Estimated by a model fitted to DFT

Calculations on an orthorhombic MoO3(100)/spinel MgIn2S4(100) junction with estimated r2SCAN+rVV10 yield an ideal work of separation (W_sep) of 0.2 J m-2. Calculations on a hexagonal MgTe(11-20)/cubic Ar(100) junction with estimated r2SCAN+rVV10 yield an ideal work of separation (W_sep) of 0.1 J m-2. With estimated r2SCAN+rVV10, we obtain for a hexagonal ZrB2(0001)/cubic TiIr3(111) junction an ideal work of separation (W_sep) of 6 J m-2. With estimated r2SCAN+rVV10, we obtain for a cubic LaH2(111)/tetragonal HfSiS(001) junction an ideal work of separation (W_sep) of 1.2 J m-2.